## Hf(0001) on PbF2(111) (fluorite structure)
ML-r²SCAN+rVV10 with HSE06 band edges results
n-type barrier height: 2.04 eV

## Y<sub>5</sub>SbS<sub>4</sub> (space group #71)
ML-r2SCAN results
predicted band gap: 0.00 eV